Estimates for ideal, clean interfaces

{"formula": "hexagonal V2AlC(0001)/orthorhombic PtF4(100) junction", "xc": "surrogate r2SCAN+rVV10", "remark": "this method failed a lab check: work of separation", "work of separation per unit area [J/m²]": 5.1}